Machine-learning estimates, not calculations

Compound & Case & Method & Result \\
\hline
bulk 2H-MoS2 & W substituting for Mo with a single Be interstitial as its nearest neighbour & ML-estimated HSE06 & binding energy of the pair in charge state 0 0.01 eV \\
wurtzite GaN & complex of Be substituting for Ga and the W-on-Ga substitution at nearest-neighbour separation & ML-HSE06 & E_B (neutral) 3.09 eV \\
rutile GeO2 & substitutional Mg on the Ge site with As occupying one Ge site as its nearest neighbour & ML-predicted HSE06 & Fermi-level-dependent binding energy at mid-gap 1.05 eV \\
zincite (ZnO) & complex of Cl at an O site and Ti on the Zn site & estimated HSE06 & binding energy for Cl_O(+1) + Ti_Zn(+1) → Cl_O–Ti_Zn(+2) -0.77 eV \\